Crystal; Space group; Case; Functional; Remark; Result
tetragonal Al3Ni2CaLi; I4mm; -; ML-DFT-r2SCAN; -; elastic shear modulus 33.4 GPa
CaAlF5; P212121; -; ML-DFT-r2SCAN; -; r2SCAN-BTE orientationally averaged lattice thermal conductivity at 300 K in the isotopically pure limit 2.52 W/(m K)
cubic BeLiP; F-43m; vacant P site; ML-r2SCAN with HSE06 band edges; further charges may be stable; acceptor ionization energy (0/-) 1.87 eV
amorphous SiN:H (45 at.% Si, 24 at.% N and 31 at.% H, density 2.163 g/cm³); -; -; ML-DFT-r2SCAN; a learned potential made the glass; static dielectric constant 8.5
Ni2Si(001) on a Mg2Si(110) substrate; -; -; ML-r2SCAN+rVV10 with HSE06 band edges; this method failed a lab check; Ec − EF at the interface 0.16 eV
O-ended delafossite-type PdCoO2(0001)/Al(111) interface; -; -; ML-r2SCAN+rVV10; this method failed a lab check; work of separation 3.94 J/m^2
monoclinic Sc2Sr2O5; P21/c; (001) face; an ML model of the study of adsorption in HSE06 (starting from r2SCAN's structures); -; HSE06 adsorption energy of H 0.65 eV
hexagonal NbTaS3; P6322; (10-10) face, from the bulk band edges; ML-DFT-HSE06; -; ionization energy 4.23 eV
amorphous Zr60Ba40 oxynitride with 30% N; -; -; ML-r2SCAN+rVV10; a learned potential made the glass; modulus of elasticity in tension 74 GPa
monoclinic Zn2InP6O18; Cm; -; ML-DFT-HSE06; -; estimated E_gap 0.78 eV
monoclinic Sr2MgB2O6; C2/m; -; ML-r2SCAN+U; -; CBM effective mass 0.62 m_e
a-HfO2–Ti3Sr interface; -; -; ML-DFT-r2SCAN; a learned potential made the glass; W_sep (unrelaxed) 2.87 J/m^2
orthorhombic BaB4S7; Pmn21; (010) face, from the bulk band edges; ML-DFT-r2SCAN; -; ionization energy 5.53 eV
Zr(10-10) with a SnS2(0001) overlayer; -; -; ML-r2SCAN+rVV10; this method failed a lab check; work of separation 4.24 J/m^2
tetragonal Co3Ta; P4/mmm; (103) face; ML-DFT-r2SCAN; -; work function 4.58 eV
a-Al2O3–crystalline Hf3MoC4 interface, with 7 interfacial O atoms per nm²; -; -; ML-DFT-r2SCAN; a learned potential made the glass; W_sep (unrelaxed) 2.06 J/m^2